ML estimates (not simulated directly)

We ran ML-GGA-PBEsol on Ti6AgHg [Pm-3, cubic] and found that its E_f is -0.05 eV per atom.

When Sm on the Sr site in Sr2GaTaO6 [I4/m, tetragonal] (optimal growth conditions for forming the defect) is calculated with ML-r2SCAN with HSE06 band edges (remark: further charges may be stable), the formation energy (EF = Eg/2) is -0.25 eV.

We ran ML-r2SCAN+U, with HSE06's ε∞ on Sn3(AlO3)2 [Pnnm, orthorhombic] and found that its ε(0) is 11.5.

When olivine-type LiScSiO4 is calculated with ML-r²SCAN, the r2SCAN-calculated ε_inf is 3.20.